crystal & space group & system & method & γ_surf [J/m^2] \\
\hline
CsZnIn4 & Immm & (001) surface & ML-RPBE & 0.20 \\